Crystal & Space group & System & Method & Remark & Result \\
\hline
ordered ZnTe$_{0.875}$S$_{0.125}$ & Pnna, no. 52 & Zn diffusion via vacancies, ion charge: 2, path: the easiest & ML-r2SCAN+rVV10 on a learned potential's paths & - & migration energy 1.04 eV \\
tin (Sn) & I4$_1$/amd, no. 141 & dilute Cu dopant & ML-DFT (r2SCAN) & - & heat of solution ΔH$_{sol}$ from the pure element 0.75 eV \\
C2/m CuAl(001) on Aem2 Bi2TeO5(100) & - & - & ML-r2SCAN+rVV10 & this method failed a lab check & work of separation 1.33 J m⁻² \\
Sn$_3$Ag$_4$Rb$_8$Cs$_3$P$_9$ & P$\bar{4}$2m, no. 111 & - & ML-r2SCAN+rVV10 & - & electron effective mass m* 0.37 m₀ \\
BiMnSc$_2$N & P4/mmm, no. 123 & - & ML-DFT (r2SCAN) & - & E$_f$ -0.99 eV/atom \\
Pt3Pb on InGaP2(001) & - & - & ML-r2SCAN with HSE06 band edges & this method failed a lab check & electron barrier height 0.92 eV \\
N$_2$H$_8$LiScF$_6$ & Fm$\bar{3}$m, no. 225 & - & ML-DFT (r2SCAN) & - & bulk modulus K 49.5 GPa \\
amorphous Sb69Al31 oxynitride with 47% N & - & - & ML-r2SCAN with HSE06's shift & a learned potential made the glass; this method failed a lab check & predicted Tauc band gap 2.70 eV \\
Mo4GaB2 & Cmmm & (010) surface & ML-RPBE & - & RPBE-calculated nitrogen adsorption energy ΔE_N* -1.02 eV \\
Al$_9$Ni$_2$La & P6/mmm, no. 191 & (21$\bar{3}$1) surface & ML-DFT (r2SCAN) & - & work function Φ 4.15 eV \\
Ru$_3$Tc$_2$C & P$\bar{6}$m2, no. 187 & (20$\bar{2}$1) surface & ML-RPBE & - & RPBE-calculated hydrogen adsorption energy ΔE_H* -0.68 eV \\
Ti3AlC2 on β-Ga2O3(-201) & - & - & ML-r2SCAN with HSE06 band edges & this method failed a lab check & electron barrier height -0.36 eV \\
NaH$_2$PO$_4$·H$_2$O & P2$_1$/m, no. 11 & - & ML-r2SCAN+rVV10 & - & bulk modulus K 36.2 GPa \\
Ti$_3$Al(0001)/SrTiN$_2$(001) stack & - & - & ML-r2SCAN+rVV10 with HSE06 band edges & this method failed a lab check & electron barrier height -0.05 eV \\
K2Pd2Se & P4132 & - & ML-HSE06+D3 & - & E$_f$ -0.51 eV/atom \\
SnAl$_4$SiAs$_4$ & P3m1, no. 156 & - & ML-hybrid DFT (HSE06) & - & E$_f$ -0.43 eV/atom \\
Ga$_2$AuV & P4/mmm, no. 123 & - & ML-DFT (r2SCAN) & - & bulk modulus K 123 GPa \\
TbKS$_2$ & R$\bar{3}$m, no. 166 & F$_{\mathrm{S}}$ defect & ML-hybrid DFT (HSE06) & further charges may be stable; 4f levels left out & ε(+/0) − E$_v$ 3.18 eV \\
amorphous SiO$_2$/HfO$_2$ stack with an oxide layer whose cations are 75% promethium and 25% technetium & - & - & ML-DFT (r2SCAN) & a learned potential made the glass; this method failed a lab check; the HfO2 is largely crystalline & threshold voltage shift -0.453 V \\
In$_2$TlK$_3$Cl$_6$ & C2/m, no. 12 & - & ML-r2SCAN+rVV10 & - & electron effective mass m* 0.63 m₀ \\
SnCo$_4$O$_8$ & C2/m, no. 12 & (71$\bar{1}$) surface & ML-DFT (r2SCAN) & - & surface formation energy 1.36 J m⁻² \\
germanium dioxide (GeO$_2$) & P3$_1$21, no. 152 & N$_{\mathrm{O}}$ defect & ML-hybrid DFT (HSE06) & further charges may be stable & ε(0/-) − E$_v$ 3.43 eV \\
ZrSiTe/single-layer WSSe (Se side down) contact & - & - & ML-r2SCAN+rVV10 with HSE06 band edges & this method failed a lab check & electron barrier height 1.62 eV \\
a-Al$_2$O$_3$–PtRe interface & - & - & ML-DFT (r2SCAN) & a learned potential made the glass & unrelaxed work of separation 1.52 J m⁻² \\
Cu$_8$Cd$_8$TiLa$_3$ & P31m, no. 157 & Ti diffusion via vacancies, path: the easiest & ML-r2SCAN on a learned potential's paths & - & migration energy 1.50 eV \\
GeSiSb glass (atomic ratio Ge:Si:Sb = 22:31:47) & - & - & ML-hybrid DFT (HSE06) & a learned potential made the glass & predicted band gap E$_g$ excluding band-tail states 1.43 eV \\
β-(Al$_x$Ga$_{1-x}$)$_2$O$_3$ (x = 0.25)–β-Al$_{1.25}$In$_{0.25}$Ga$_{0.5}$O$_3$ heterointerface, strained to β-Al$_{1.5}$In$_{0.5}$O$_3$ (001) & - & - & an ML model of a dielectric-dependent hybrid + SOC & this method failed a lab check & conduction band offset ΔE$_c$ (positive if lower in β-Al$_{0.5}$Ga$_{1.5}$O$_3$) 0.27 eV \\
Hf$_{24.6}$Al$_{17.1}$O$_{25.7}$N$_{32.7}$ glass & - & - & ML-r2SCAN+rVV10 & a learned potential made the glass & energy of formation from the elements -2.39 eV/atom \\
HfSc$_4$ZnN$_6$ & C2/m, no. 12 & neutral V$_{\mathrm{N}}$ defect, N-rich & ML-DFT (r2SCAN) & - & defect formation energy 2.77 eV \\
amorphous Zn30Ge27Sn25Mo18 oxide & - & - & ML-DFT (r2SCAN) & a learned potential made the glass & static relative permittivity ε$_r$ 12.0 \\
H$_{13}$C$_{13}$SNO & P2$_1$/m, no. 11 & - & ML-hybrid DFT (HSE06) & - & high-frequency relative permittivity 3.00 \\
tungsten (W) & - & dilute La dopant & ML-DFT (r2SCAN) & - & heat of solution ΔH$_{sol}$ from the pure element 4.82 eV \\